Surrogate-model predictions

Y₂C(0001) (R-3m) covered by Ta₂Si(101) (I4/mcm) | ML-estimated r²SCAN+rVV10 | work of separation: 2.81 J/m2